Machine-learning estimates, not calculations

P4/mmm TiAl(101) on P6_3/mmc Dy(10-10) / ML-predicted r2SCAN+rVV10 / separation work 2.55 J m⁻²
Pm-3m LaSn3(110) on Fm-3m Au(110) / ML-predicted r2SCAN+rVV10 / separation work 2.22 J m⁻²
Fd-3m CoAl2O4(100) on C2/c V2Se9(110) / ML-predicted r2SCAN+rVV10 / separation work 1.09 J m⁻²
Im-3m Nb(110) on F-43m TmNiSb(100) / ML-predicted r2SCAN+rVV10 (remark: this method failed a lab check: work of separation) / separation work 2.86 J m⁻²